Estimates for ideal, clean interfaces

Q: What does estimated r2SCAN+rVV10 give for Pm-3n Nb3Pt(110) on Pnnm FeAs2(010) (remark: this method failed a lab check: work of separation)?
A: The ideal work of separation is 3 J m⁻².

Q: What does estimated r2SCAN+rVV10 give for P-3m1 PdTe2(0001) on P4/mmm TaRu(110)?
A: The ideal work of separation is 2.48 J m⁻².

Task: estimate the estimated r2SCAN+rVV10 result for the Fe₂B(101)/Pb(100) interface.
Answer: ideal work of separation 1.8 J m⁻²

Task: estimate the estimated r2SCAN+rVV10 result for the Ag(111)/CaI₂(0001) interface (remark: this method failed a lab check: work of separation).
Answer: ideal work of separation 0.32 J m⁻²

Q: What does estimated r2SCAN+rVV10 give for the TiAl₃(101)/Zr₂Ni(211) interface?
A: The ideal work of separation is 3.93 J m⁻².

Q: What does estimated r2SCAN+rVV10 give for the ThSe(100)/Mg₂NF(001) interface (remark: this method failed a lab check: work of separation)?
A: The ideal work of separation is 1.47 J m⁻².

Q: What does estimated r2SCAN+rVV10 give for the BaSiF₆(101̄0)/Ba₂ZrS₄(001) interface?
A: The ideal work of separation is 0.44 J m⁻².

Task: estimate the estimated r2SCAN+rVV10 result for the ZnSe(110)/PbClF(001) interface.
Answer: ideal work of separation 0.22 J m⁻²

Task: estimate the estimated r2SCAN+rVV10 result for the K₂SnCl₆(100)/HfO₂(001) [Pbca] interface.
Answer: ideal work of separation 0.54 J m⁻²

Task: estimate the estimated r2SCAN+rVV10 result for the LuRh₂(100)/ZnSe(100) interface (remark: this method failed a lab check: work of separation).
Answer: ideal work of separation 1.97 J m⁻²

Q: What does estimated r2SCAN+rVV10 give for Pnnm RuAs2(010) on P63mc AlN(0001)A?
A: The ideal work of separation is 2.37 J m⁻².

Q: What does estimated r2SCAN+rVV10 give for the Zr₂InN(0001)/Ba₅Ta₄O₁₅(0001) interface (remark: this method failed a lab check: work of separation)?
A: The ideal work of separation is 0.75 J m⁻².